Estimates, from a fitted model

Columns: ML-estimated bulk modulus [GPa]; ML-estimated highest phonon frequency [cm-1]; ML-estimated characteristic Debye temperature [K]; ML-estimated thermal conductivity [W m⁻¹ K⁻¹]
O7 S2 Sm6 = 128 480 383 5.5
Al2 Be1 Gd6 O13 = 149 875 432 2.35
InZrHC = 107 1258 368 21.3
S2 Tm1 W1 = 114 356 261 8.9
As1 Ni5 Sb1 = 161 287 333 18.6
Ti2AlC0.86N0.14 = 146 656 708 34.0
Al1 Te1 = 27.9 408 199 7.9
La0.94C0.1Ru2.9B2 = 210 664 373 15.1
F7 Hg2 Ru2 = 81 524 214 1.47
Cr1 Ge1 S3 = 40.3 439 293 3.58
Na0.7515K0.2505Al1.024Si1.979O6 = 124 1128 742 4.54
Ba2 Cu3 O7 Sc1 = 112 606 406 4.32
N1 O4 Tm1 = 90 1363 368 3.53
Ca0.8Eu0.2Pt2Ge2 = 120 254 202 11.6
ClMn(GeO3)2 = 45.6 884 352 4.75
Mn0.97V0.03 = 131 327 426 5.7
Fe1.3Mg0.7SiO4 = 141 977 595 3.15
Ni8Ru0.95I0.05S8 = 116 377 386 5.9
Al0.7Co0.3O2H = 139 2110 783 5.4
Al1.96GeO5Sc0.04 = 168 975 730 7.5
ScCo2Ge2 = 136 345 411 30.4
Co65 Cr23 Ni12 = 187 284 504 30.7
Ga1 Ge2 Tm2 = 85 252 262 13.0
Pm0.92Pb0.08 = 38.3 132 161 3.32
Ti3Si0.4Sn0.6C2 = 170 685 668 31.2
hexagonal Al4 C4 Sn1 [P6_3mc] = 151 860 622 10.4
As2 Ba3 Se6 = 29.4 261 182 0.76
cubic MnNi1.84Cu0.16Sb [F-43m] = 122 234 254 19.6
C3 Co1 Ga3 Rb1 = 74 1071 359 4.37
hexagonal Na0.3TaS1.7O0.3 [P6_3/mmc] = 81 560 247 2.66
Bi6 Br3 Gd4 O18 Y3 = 79 601 276 1.29
O7 Sc2 Tc2 = 194 765 588 5.0